Estimates from a network trained on simulations for possibly hypothetical materials:

According to ML-r²SCAN, Ra₂MgPoO₆ (Fm3̄m) has a cohesive energy of 4.55 eV/atom.
At the ML-r2SCAN+rVV10 level, Rb₆MgCl₄F₄ (Pbcm) shows a cohesive energy of 3.75 eV/atom.
According to ML-r2SCAN+rVV10, Hg₂SeS (I4̄2d) has a cohesive energy of 2.00 eV/atom.
At the ML-r²SCAN level, V₄Bi₂AsP (P3̄m1) shows a cohesive energy of 4.04 eV/atom.